These calculated values have been blurred a little, so none is exact.

The approximate r²SCAN prediction for the migration barrier in all three dimensions of hydrogen interstitial migration in gallium arsenide (q = +1) is 0.51 eV.
Within approximate HSE, the metastable (+4/+5) transition level above the valence band for S on O's site next to Ti on Ga's site in β-Ga2O3 (C2/m) (remark: S_O–Ti_Ga(+5) may not be converged) comes to 1.1 eV.
Based on approximate r²SCAN, the upper bound on the 3D migration barrier for Au migration by the interstitial mechanism in HfO2 (Pca21, polar orthorhombic, charge -1) (remark: In r2SCAN a form with the displaced host atom further from the guest, or the host further rearranged, lies up to 0.1 eV below the lowest compact form) is estimated at about 2.69 eV.
In the approximate r²SCAN description of substitutional Zn on Ge or Si sites at the Si0.5Ge0.5/Ge(001) interface (areal density 1.55 × 10¹⁴ cm⁻²) (remark: the alloy is an ordered stand-in), the interface segregation energy with respect to a bulk-like site in Si0.5Ge0.5 is -0.3 eV.
Modelling B_Be-V_Be in wurtzite beryllium oxide (remark: some electrons of B_Be–v_Be(-5) may be the host's own; B_Be–v_Be(-5) may not be converged) with approximate HSE, one finds that the metastable (-5/-4) transition level below the conduction band is 0.57 eV.
